Estimates, from a fitted model

Columns: ML-estimated atomic volume [Å³]; ML-estimated shear modulus [gigapascals]
NdH10C2Cl3O3 12.15 9
Gd5I11 37.0 10
As4P2SO14 13.83 18
Cs2Bi2Se3O9F2 (#8) 18.03 17
Sc2CuAsPS9 22.0 18
CuH6SeO6 9.52 17
Zn3V2H16O16 (#12) 9.15 18
Al2H5C3N2O2F5 10.17 20